Values estimated by a neural network for known or invented materials (not calculations).

| formula | space group | system | theory | median lifetime (heat carriers) [ps] |
|---|---|---|---|---|
| cubic Ga<sub>7</sub>AlAs<sub>8</sub> | F-43m, no. 216 | 300 K | ML-DFT (r2SCAN) | 100 |
| Mg2ZnN2 | R-3m | at 300 K | ML-DFT (r2SCAN) | 7.7 |
| triclinic VSiO<sub>3</sub> | P-1, no. 2 | 300 K | ML-r²SCAN+U | 14.1 |
| SrGeOS2 | P212121 | at 300 K | ML-DFT (r2SCAN) | 7.8 |
| cubic Y<sub>7</sub>LaN<sub>8</sub> | Fm-3m, no. 225 | 300 K | ML-DFT (r2SCAN) | 6.0 |
| triclinic TaAl<sub>3</sub>O<sub>7</sub> | P-1, no. 2 | 300 K | ML-DFT (r2SCAN) | 15.0 |
| Ti7SiO16 | Pc | at 300 K | ML-DFT (r2SCAN) | 3.18 |
| tetragonal Ca<sub>2</sub>KCsSb<sub>2</sub> | P4mm, no. 99 | 300 K | ML-r²SCAN+rVV10 | 9.4 |
| cubic Na<sub>2</sub>Te (sodium telluride) | Fm-3m, no. 225 | 300 K | ML-r²SCAN+rVV10 | 14.8 |
| orthorhombic MoInO<sub>4</sub> | Cmmm, no. 65 | 300 K | ML-DFT (r2SCAN) | 7.9 |
| monoclinic Ba<sub>4</sub>Ge<sub>4</sub>B<sub>3</sub>As<sub>7</sub>P<sub>4</sub> | P2<sub>1</sub>, no. 4 | 300 K | ML-DFT (r2SCAN) | 14.1 |
| hexagonal Nb<sub>7</sub>BiO<sub>19</sub> | P-6c2, no. 188 | 300 K | ML-DFT (r2SCAN) | 0.78 |
| tetragonal MoSnInO<sub>6</sub> | P4<sub>2</sub>nm, no. 102 | 300 K | ML-r²SCAN+U | 15.6 |
| BaCa4Te5 | I4/mmm | at 300 K | ML-r²SCAN+rVV10 | 15.8 |
| triclinic C<sub>17</sub>H<sub>15</sub>IO<sub>2</sub>S | P-1, no. 2 | 300 K | ML-DFT (r2SCAN) | 5.1 |
| monoclinic BaGeS<sub>2</sub> | Pm, no. 6 | 300 K | ML-r²SCAN+rVV10 | 7.9 |
| orthorhombic GaCd<sub>2</sub>Sr<sub>5</sub>Ba<sub>2</sub>As<sub>5</sub>P<sub>2</sub> | Cmc2<sub>1</sub>, no. 36 | 300 K | ML-r²SCAN+rVV10 | 14.2 |
| monoclinic V<sub>5</sub>Hf<sub>5</sub>K<sub>2</sub>Se<sub>16</sub> | C2/m, no. 12 | 300 K | ML-DFT (r2SCAN) | 10.1 |
| triclinic Ni<sub>3</sub>Fe<sub>11</sub>V<sub>6</sub>Ta<sub>3</sub>O<sub>34</sub> | P1, no. 1 | 300 K | ML-r²SCAN+U | 15.1 |
| BaIr4O9 | P321 | at 300 K | ML-DFT (r2SCAN) | 19.7 |
| rhombohedral I$_6$O$_{18}$PdRa$_2$ | R$\bar{3}$ | at 300 K | ML-DFT (r2SCAN) | 8.6 |
| triclinic SnLiKSe<sub>2</sub> | P-1, no. 2 | 300 K | ML-DFT (r2SCAN) | 8.8 |
| orthorhombic BaB<sub>2</sub>C<sub>2</sub> | Cmce, no. 64 | 300 K | ML-DFT (r2SCAN) | 6.7 |
| triclinic SnK<sub>2</sub>N<sub>2</sub> | P-1, no. 2 | 300 K | ML-r²SCAN+rVV10 | 6.5 |